Formula; Method; Remark; Estimated Tauc gap [eV]
Bi80Ta15Sb5 glass; ML-r²SCAN with HSE06's shift; "a learned potential made the glass; this method failed a lab check"; 1.10
amorphous (TiO2)0.69(Y2O3)0.149(BaO)0.161; ML-r²SCAN with HSE06's shift; "a learned potential made the glass; this method failed a lab check"; 4.39
amorphous As33Ge10Ag57; ML-r²SCAN with HSE06's shift; "a learned potential made the glass; this method failed a lab check"; 0.89
amorphous As14Sb39Te8Se39; ML-r²SCAN with HSE06's shift; "a learned potential made the glass; this method failed a lab check"; 0.90